Q: What does ML-r2SCAN give for the (101) face of Fe3Ni4Zn (No. 123)?
A: The work function is 4.30 eV.

Q: What does ML-r2SCAN give for the RuSb/SiO2 interface (remark: a learned potential made the glass)?
A: The unrelaxed work of separation is 0.04 J/m².

Task: estimate the ML-HSE06 result for the (100) face of double perovskite Ca2CrSbO6 (from the bulk band edges).
Answer: ionization energy 6.62 eV

Task: estimate the ML-HSE06 result for the (11-20) surface of BaCa6O(VO4)4 (R-3m) (from the bulk band edges).
Answer: ionization energy 6.01 eV

Task: estimate the ML-r2SCAN+U result for the bismuth–iron anti-site defect pair in BiFeO3 (No. 161) (charge: 0).
Answer: energy to exchange two nearby atoms 2.78 eV

Task: estimate the ML-r2SCAN+rVV10 with HSE06 band edges result for Cmce P(010) on C2/c NdNbO4(010) (remark: 4f levels left out).
Answer: valence offset (film less substrate) 3.47 eV

Q: What does ML-r2SCAN+U give for GdBiC2O6 (No. 146)?
A: The mean electron effective mass is 2.69 m_e.

Task: estimate the ML-r2SCAN+rVV10 result for amorphous In51Al33Ga10Si6 oxide (remark: a learned potential made the glass).
Answer: density 5.33 g/cm³

Task: estimate the ML-HSE06+SOC result for an InGaAs (37.5% In)/InGaAs (50% In) heterostructure, coherently strained to (001)-oriented InP (remark: this method failed a lab check).
Answer: hole barrier from the first layer into the second 0.04 eV

Task: estimate the ML-r2SCAN result for CaAcZn2 (No. 225).
Answer: bulk modulus 40.8 GPa

Task: estimate the ML-r2SCAN+rVV10 with HSE06 band edges result for the Sn(101)–1L-TiS3 interface (remark: this method failed a lab check).
Answer: electron barrier 0.22 eV

Q: What does ML-r2SCAN give for Zr3Sc2Zn2Cu4Ge3 (Pc)?
A: The plasma frequency is 2.45 eV.

Q: What does ML-HSE06 give for MnZn4Co2RuF17 (No. 15)?
A: The predicted band gap is 2.65 eV.

Task: estimate the ML-r2SCAN result for a neutral Pd vacancy in TaPd2 (Immm) (Pd-rich).
Answer: formation energy 2.37 eV

Task: estimate the ML-r2SCAN result for Sr4HoTmPb2O12 (Cmcm).
Answer: hole mass 2.41 m_e

Q: What does ML-r2SCAN+rVV10 give for La2Ag3SnSb6Te21 (No. 12)?
A: The formation energy is -0.35 eV/atom.